Estimates, from a fitted model

For each compound: ML-estimated formation enthalpy [eV atom⁻¹]; ML-estimated hardness [GPa]; ML-estimated bulk modulus B [gigapascals]; ML-estimated melting point [kelvins]
Cs2KErCl6 = -2.5 0.58 18.9 1142
RbTe3F13 = -2.3 1.39 16.9 522
Nd4TiO4Se4 = -2.9 4.41 81 1838
Rb2TiCdF8 = -3.2 1.96 39.7 926
H7C8O (P-1, no. 2) = -0.06 2.12 9.3 453
Hf3AlN5 = -1.8 21.3 225 2573
MnNd4O7 = -3.5 7.4 140 2115
Na2Y3TaPtO10 = -2.9 8.3 131 1864
NaGa = -0.17 1.76 31.5 739
CsCdI3 = -1.2 0.57 13.7 709
SrMo = 0.27 1.52 36.8 1273
Pd1.96Pt0.04Au = -0.05 1.38 188 1568
Cs2EuAgF6 = -3.1 2.44 42.2 1135
FeBi3O6 = -1.3 4.17 68 1210
Ba(BH4)2 (Pbcn, no. 60) = -0.38 1.73 20.8 688
Ga1.91Fe0.09O3 = -2.2 12.1 195 1896
LiZr2InI12 = -1.0 1.07 12.3 731
Ta4Rh2C = -0.57 10.0 271 2246
Si0.5Ge0.5C = -0.10 26.7 211 2200
Ti2RhPt = -0.8 4.15 194 1951
Gd5In3 = -0.55 1.99 52 1533
Sr3LaFe4Si6O21 = -2.9 8.8 118 1653
Ag8SnTe6 = -0.17 0.85 41.6 1014
CaMg(PdO3)2 = -1.6 9.7 157 1540
Mn7P4Cl2O16 = -2.4 4.07 96 1537
Ag7AsO6 = -0.53 1.88 79 1010
Na3LaH9F15 = -2.4 1.08 22.1 409
Fe3Si4C = -0.29 9.5 186 1566
In2C3O9 = -1.6 3.49 59 1095
Cu2S5 = -0.11 2.54 52 747
CrF6Li3 = -3.1 3.44 56 1118
KAg9Te5 = -0.23 0.56 43.8 1099